tetragonal MgLi2C3 [P-4n2]
functional: ML-r2SCAN+rVV10
Young's modulus of elasticity: 141 GPa

tetragonal VYbO4 [I41/amd]
functional: ML-r2SCAN meta-GGA
polaron binding energy for electrons: 214 meV

orthorhombic Hg3Rb2S4 [Ibam]
functional: ML-r2SCAN+rVV10 shifted to the HSE06 gap
refractive index at 589 nm: 2.43

orthorhombic Ga2SrTe2S2 [Cccm], at 300 kelvin
functional: ML-r2SCAN+rVV10
lattice thermal diffusivity αL: 1.15 mm²/s

monoclinic TiCuTeO6 [C2/c]
functional: ML-r2SCAN meta-GGA
elastic stiffness C44: 32.1 GPa

triclinic Al2Sc3Na3S9 [P-1]
functional: ML-r2SCAN meta-GGA
wavenumber of the highest-lying longitudinal polar phonon: 497 1/cm

triclinic PtRuPd3 [P-1]
functional: ML-r2SCAN meta-GGA
spin-orbit-corrected cohesive energy E_coh: 4.68 eV atom⁻¹

triclinic MgLu2Er2O10 [P1]
functional: ML-r2SCAN meta-GGA
maximum longitudinal piezoelectric stress coefficient: 0.40 C/m²